ML estimates for possibly hypothetical materials.

According to ML-DFT-r2SCAN, amorphous Si62B38 oxynitride with 58% N (remark: a learned potential made the glass) has a static k value of 5.68.
According to ML-DFT-r2SCAN, glassy In₀.₅₃Ga₀.₂₅Mg₀.₁₈Bi₀.₀₄Ox (remark: a learned potential made the glass) has a static k value of 14.6.
According to ML-DFT-r2SCAN, amorphous Ga47Zn30In23 oxide (remark: a learned potential made the glass) has a static k value of 13.0.
At the ML-DFT-r2SCAN level, glassy silicon-boron-carbon-nitrogen (5 at.% Si, 34 at.% B, 44 at.% C and 17 at.% N, 2.987 g/cm3) (remark: a learned potential made the glass) shows a static k value of 11.9.
According to ML-DFT-r2SCAN, glassy Sn–Ge–Te (31 at.% Sn, 32 at.% Ge and 37 at.% Te) (remark: a learned potential made the glass) has a static k value of 38.4.
At the ML-DFT-r2SCAN level, glassy Ge₀.₅₇B₀.₃₄Mg₀.₀₉Ox (remark: a learned potential made the glass) shows a static k value of 5.59.
According to ML-DFT-r2SCAN, amorphous Sb91Si6Al3 oxide (remark: a learned potential made the glass) has a static k value of 14.2.
At the ML-DFT-r2SCAN level, glassy SiBH (atomic ratio Si:B:H = 55:39:6, 2.552 g/cm3) (remark: a learned potential made the glass) shows a static k value of 21.1.
According to ML-DFT-r2SCAN, amorphous B95Cu5 oxide (remark: a learned potential made the glass) has a static k value of 3.74.
At the ML-DFT-r2SCAN level, glassy Hf₀.₄₃Si₀.₂₉K₀.₂₈Ox (remark: a learned potential made the glass) shows a static k value of 9.9.
At the ML-DFT-r2SCAN level, glassy Si₀.₆₉Zr₀.₂₁B₀.₁Ox (remark: a learned potential made the glass) shows a static k value of 5.68.
According to ML-DFT-r2SCAN, glassy Hf-Si-Sr-O-N (cation ratio Hf:Si:Sr = 53:39:8, N/(N+O) = 0.43) (remark: a learned potential made the glass) has a static k value of 15.0.